Machine-learning estimates, not calculations

ML-predicted r2SCAN+rVV10 predicts that hexagonal TaGe2(10-10) grown on cubic Ag(100) has a work of separation of 2.02 J/m².